Predictions of a model fitted to DFT for real and hypothetical materials.

formula & space group & functional & remark & highest phonon wavenumber at q = 0 (without LO–TO splitting) [cm-1] \\
\hline
SnMgAsN & I2$_1$2$_1$2$_1$, No. 24 & ML-HSEsol & without LO-TO splitting & 573 \\
NaRb$_3$Te$_2$ & Ibam, No. 72 & ML-r²SCAN+rVV10 & without LO-TO splitting & 163 \\
Na2AlZr(PO4)3 & Cc & ML-PBE0 & without LO-TO splitting & 1229 \\
TlBi$_3$Se$_6$ & Cm, No. 8 & ML-r²SCAN+rVV10 & without LO-TO splitting & 191 \\
FeTi2S5 & Cmcm & ML-PBEsol+U & without LO-TO splitting & 405 \\
In$_2$BaAs$_2$ & P6$_3$/mmc, No. 194 & ML-r²SCAN+rVV10 & without LO-TO splitting & 199 \\
GaLi$_3$K$_2$O$_4$ & Ibam, No. 72 & ML-r2SCAN & without LO-TO splitting & 681 \\
Ga2Bi2Sb8Te6Ru3 & P-1 & ML-r²SCAN+rVV10 & without LO-TO splitting & 240 \\